Surrogate-model predictions

## Nowotny–Juza LiZnP(110)/cubic MgTe2(110)
estimated r2SCAN+rVV10 results
work of separation: 0.8 J/m²

## cubic NaBr(100)/cation-ordered rock-salt Li3NbO4(100)
estimated r2SCAN+rVV10 results
work of separation: 0.32 J/m²

## I4/mmm TiAl3(112) on Pnma NiSi(001)
estimated r2SCAN+rVV10 results
work of separation: 3.02 J/m²

## orthorhombic CuTe(001)/hexagonal TiB2(10-12)
estimated r2SCAN+rVV10 results
work of separation: 1.43 J/m²